At the ML-r²SCAN with HSE06's shift level, amorphous Mo71Si18B11 oxynitride with 17% N (remark: a learned potential made the glass; this method failed a lab check) shows a predicted Tauc bandgap Eg of 3.55 eV.
At the ML-r²SCAN with HSE06's shift level, amorphous Nb32Ge12Se56 (remark: a learned potential made the glass; this method failed a lab check) shows a predicted Tauc bandgap Eg of 1.80 eV.
According to ML-r²SCAN with HSE06's shift, amorphous Sn83Bi17 oxide (remark: a learned potential made the glass; this method failed a lab check) has a predicted Tauc bandgap Eg of 2.57 eV.
At the ML-r²SCAN with HSE06's shift level, amorphous Si-Mg-Hf-O (cation ratio Si:Mg:Hf = 60:27:13) (remark: a learned potential made the glass; this method failed a lab check) shows a predicted Tauc bandgap Eg of 6.30 eV.
At the ML-r²SCAN with HSE06's shift level, amorphous Sn-Ge-Al-Zn-O (cation ratio Sn:Ge:Al:Zn = 56:25:13:6) (remark: a learned potential made the glass; this method failed a lab check) shows a predicted Tauc bandgap Eg of 2.70 eV.
At the ML-r²SCAN with HSE06's shift level, amorphous Hf78Ga15Co7 oxynitride with 14% N (remark: a learned potential made the glass; this method failed a lab check) shows a predicted Tauc bandgap Eg of 4.00 eV.
At the ML-r²SCAN with HSE06's shift level, amorphous Ba75Sc25 oxide (remark: a learned potential made the glass; this method failed a lab check) shows a predicted Tauc bandgap Eg of 3.99 eV.
At the ML-r²SCAN with HSE06's shift level, amorphous Al-Si-Li-O (cation ratio Al:Si:Li = 46:40:14) (remark: a learned potential made the glass; this method failed a lab check) shows a predicted Tauc bandgap Eg of 6.28 eV.
At the ML-r²SCAN with HSE06's shift level, amorphous B₂₁.₅Si₁₇.₆O₄₇.₅N₁₃.₄ (remark: a learned potential made the glass; this method failed a lab check) shows a predicted Tauc bandgap Eg of 5.59 eV.
According to ML-r²SCAN with HSE06's shift, amorphous antimony-tellurium-sulfur (29 at.% Sb, 45 at.% Te and 26 at.% S) (remark: a learned potential made the glass; this method failed a lab check) has a predicted Tauc bandgap Eg of 0.76 eV.
According to ML-r²SCAN with HSE06's shift, amorphous Mg-doped HfO₂ (4 cation % Mg) (remark: a learned potential made the glass; this method failed a lab check) has a predicted Tauc bandgap Eg of 5.48 eV.
According to ML-r²SCAN with HSE06's shift, amorphous Al41Co30Ta29 oxide (remark: a learned potential made the glass; this method failed a lab check) has a predicted Tauc bandgap Eg of 4.49 eV.
According to ML-r²SCAN with HSE06's shift, amorphous Si58Al42 oxynitride with 5% N (remark: a learned potential made the glass; this method failed a lab check) has a predicted Tauc bandgap Eg of 6.20 eV.
At the ML-r²SCAN with HSE06's shift level, amorphous nitrogen-tellurium-sulfur (12 at.% N, 52 at.% Te and 36 at.% S) (remark: a learned potential made the glass; this method failed a lab check) shows a predicted Tauc bandgap Eg of 0.78 eV.
At the ML-r²SCAN with HSE06's shift level, amorphous Zr73Sc27 oxide (remark: a learned potential made the glass; this method failed a lab check) shows a predicted Tauc bandgap Eg of 5.14 eV.
According to ML-r²SCAN with HSE06's shift, amorphous Sr91Si9 oxide (remark: a learned potential made the glass; this method failed a lab check) has a predicted Tauc bandgap Eg of 3.89 eV.